Estimated by a model fitted to DFT

Task: estimate the surrogate HSE06 result for an oxygen atom at an interstitial site beside lanthanum at a hafnium site in HfO2 (space group Pca21).
Answer: association energy for La_Hf(-1) + O_i(0) → La_Hf–O_i(-1) 0.5 eV